Estimated by a model fitted to DFT

Cu migration by the interstitial mechanism in YF3 [Pnma] (orthorhombic, charge +2) was studied in surrogate r2SCAN meta-GGA, where its migration barrier equals 1.41 eV.
Pd_Si–Zn_Si in Si was studied in ML-estimated HSE06 hybrid DFT, where its E_bind (energy cost of separating the pair) for Pd_Si⁺¹ + Zn_Si⁻¹ -> (Pd_Si-Zn_Si)⁰ equals 1.93 eV.
In_Zr–H_i in monoclinic ZrO2 [P21/c, No. 14] was studied in ML-estimated HSE06 hybrid DFT, where its E_bind (energy cost of separating the pair) for neutral defects equals 4.88 eV.
Hf_Ga–Cr_i in GaN was studied in ML-HSE06 hybrid DFT, where its E_bind (energy cost of separating the pair) for Hf_Ga⁺¹ + Cr_i⁺² -> (Hf_Ga-Cr_i)⁺³ equals -0.83 eV.
P_In–Cr_i in InP was studied in surrogate HSE06 hybrid DFT, where its E_bind (energy cost of separating the pair) for p-type limit, EF = Ev equals -0.61 eV.
Within ML-predicted HSE06 hybrid DFT, Be_Al–Li_i in AlN is found to have an E_bind (energy cost of separating the pair) for Be_Al⁰ + Li_i⁺¹ -> (Be_Al-Li_i)⁺¹ of 0.47 eV.
Within surrogate HSE06 hybrid DFT, Si_Hf–Mn_i in monoclinic HfO2 (remark: shallow levels aren't counted) is found to have a (−1/−2) thermodynamic transition level below the conduction band edge of 0.51 eV.
Within surrogate HSE06 hybrid DFT, C on N's site next to Y on Si's site in β-Si3N4 [P63/m] is found to have an E_bind (energy cost of separating the pair) for neutral defects of 1.24 eV.
Pd hopping between interstitial positions in La2O3 [P-3m1, No. 164] (hexagonal, neutral) was studied in ML-predicted r2SCAN meta-GGA, where its migration barrier equals 0.68 eV.
Within estimated HSE06 hybrid DFT, S on C's site next to interstitial Mn in 4H-SiC [P63mc] (remark: shallow levels aren't counted) is found to have a (+1/0) thermodynamic transition level above the valence band edge of 2.79 eV.
O_i–O_i in ZnTe was studied in surrogate HSE06 hybrid DFT, where its E_bind (energy cost of separating the pair) for p-type limit, EF = Ev equals 0.34 eV.
Li_Ga–Mn_Ga in beta-Ga2O3 was studied in surrogate HSE06 hybrid DFT (remark: shallow levels aren't counted), where its (−1/−2) thermodynamic transition level above the valence band edge equals 2.65 eV.
B_Al–Ca_La in rhombohedral perovskite AlLaO3 was studied in ML-estimated HSE06 hybrid DFT (remark: shallow levels aren't counted), where its (+2/+1) thermodynamic transition level above the valence band edge equals 0.18 eV.
Within estimated HSE06 hybrid DFT, Ge_Mo–Sn_Mo in 2H-MoS2 [P63/mmc, No. 194] is found to have an E_bind (energy cost of separating the pair) for EF = Ev + Eg/2 of -0.08 eV.
O_C–Ni_i in diamond (C) was studied in ML-predicted HSE06 hybrid DFT, where its E_bind (energy cost of separating the pair) for n-type limit, EF = Ec equals 3.01 eV.
Na on Si's site next to interstitial K in HfSiO4 [I41/amd] was studied in ML-predicted HSE06 hybrid DFT, where its E_bind (energy cost of separating the pair) for Na_Si⁺¹ + K_i⁺¹ -> (Na_Si-K_i)⁺² equals 0.57 eV.